Rough figures, taken from calculations and perturbed at random

Al2O3 (space group C2/m), vanadium migration by the interstitial mechanism, θ-phase, charge +2, unpaired electrons: 3 / approximate r²SCAN (remark: r2SCAN's barrier changed by +0.36 eV from the smaller supercell to the larger, so it may not be converged in the cell's size; By the program's test, r2SCAN's top is a crossing of two electronic states, and not a smooth saddle) / migration barrier (along [0 1 0]): 1.52 eV